PdSb2 contact to AlP(110)
functional: ML-r2SCAN with HSE06 band edges
remark: this method failed a lab check
electron barrier: 0.97 eV

Al3Si4Bi3 in P3
functional: ML-r2SCAN+rVV10
formation energy: 0.08 eV per atom

Pd2IrSc in P4/mmm
functional: ML-r2SCAN
plasma frequency: 5.24 eV

Mg4CdSe5 in R3m, Mg vacancy (V_Mg) diffusion, ion charge: 2, path: the easiest
functional: ML-HSE06 on a learned potential's paths
migration barrier: 0.89 eV

amorphous Ta–Ca–O (18.2 at.% Ta, 18.2 at.% Ca and 63.6 at.% O)
functional: ML-r2SCAN
remark: a learned potential made the glass
static dielectric constant: 15.3

amorphous Nb–Ti–W–Si–O (16 at.% Nb, 5.5 at.% Ti, 4.7 at.% W, 2.9 at.% Si and 70.9 at.% O)
functional: ML-r2SCAN with HSE06's shift
remark: a learned potential made the glass; this method failed a lab check
predicted Tauc gap: 4.11 eV

Ta2C contact to AlSb(001)
functional: ML-r2SCAN with HSE06 band edges
remark: this method failed a lab check
electron barrier: 0.90 eV

NbPd3 contact to InAlAs2(001)
functional: ML-r2SCAN with HSE06 band edges
remark: this method failed a lab check
electron barrier: 0.61 eV

Pnnm Pd2B(101) on P63/mmc Mg(10-11)
functional: ML-r2SCAN+rVV10
remark: this method failed a lab check
work of separation: 2.71 J/m²

Fm-3m Ag(111) on Ibam SiSe2(010)
functional: ML-r2SCAN+rVV10 with HSE06 band edges
remark: this method failed a lab check
electron barrier: 0.35 eV

Ag12Ca in I4/mmm
functional: ML-r2SCAN
predicted band gap: 0.00 eV

monolayer ZrS3 on AuAl2(111)
functional: ML-r2SCAN+rVV10 with HSE06 band edges
remark: this method failed a lab check
electron barrier: 0.18 eV

TaAl3 on AlGaAs2(001)
functional: ML-r2SCAN with HSE06 band edges
remark: this method failed a lab check
electron barrier: 0.68 eV

SiO2(001) (P41212) deposited on 4H SiC(11-20)
functional: ML-r2SCAN+rVV10 with HSE06 band edges
valence offset (film less substrate): -2.86 eV

AgPd3C in Pm-3m, V_Ag^×, Ag-rich
functional: ML-r2SCAN
formation energy: 1.03 eV

Cd4TiS12N10 in P-1
functional: ML-r2SCAN
mean lattice thermal conductivity with one isotope of each element at 300 K by the Boltzmann equation in r2SCAN: 1.11 W/(m K)

BaCu2P2Pt2Se14 in P-1
functional: ML-HSE06
predicted band gap: 1.34 eV

LaPt5 contact to InAs(110)
functional: ML-r2SCAN
interface energy: 0.38 J/m²

HfGa2 contact to GaP(001)
functional: ML-r2SCAN
interface energy: 0.81 J/m²

Ti5Si4N in Immm, interchange of one Si atom and one N atom, charge: 0
functional: ML-r2SCAN
energy to exchange two nearby atoms: 2.98 eV

MgSbO2Br in P21/m
functional: ML-r2SCAN+rVV10
bulk modulus: 45.2 GPa

BiPb2BaLi6 in Immm
functional: ML-r2SCAN
formation energy: -0.55 eV per atom

amorphous SiO2/HfO2 with an oxide layer of 75% P and 25% Be
functional: ML-r2SCAN
remark: a learned potential made the glass; this method failed a lab check; the HfO2 is largely crystalline
threshold shift: -0.312 V

Sn2LiK3Se6 in P21
functional: ML-HSE06
predicted band gap: 2.61 eV

amorphous Hf44As32Al24 oxynitride with 17% N
functional: ML-r2SCAN+rVV10
remark: a learned potential made the glass
Young's modulus: 125 GPa

NbPt2 on SiGe(001)
functional: ML-r2SCAN
interface energy: 0.19 J/m²

CoCaH3 in Pm-3m
functional: ML-r2SCAN
mean electron effective mass: 1.01 electron masses

cubic Ag(111)/cubic Cs2ZrCl6(100)
functional: ML-r2SCAN+rVV10
remark: this method failed a lab check
work of separation: 0.24 J/m²

tantalum containing dissolved potassium at 600 kelvin
functional: ML-r2SCAN
free energy of segregation to grain boundaries: -1.77 eV

MgHg2ZnTe4 in I-42m, Sb on Te's site, in the growth that favours it most
functional: ML-r2SCAN+rVV10 with HSE06 band edges
remark: further charges may be stable
formation energy with Fermi level in mid gap: 0.90 eV

film of Nd0.9Ge0.1O1.55 on SiGe3
functional: ML-r2SCAN with hybrid band edges
remark: a learned potential made the glass; this method failed a lab check; 4f levels left out
electron barrier: 2.28 eV

amorphous FeBC (atomic ratio Fe:B:C = 27:62:11, ρ = 3.109 g/cm³)
functional: ML-r2SCAN+rVV10
remark: a learned potential made the glass
Young's modulus: 481 GPa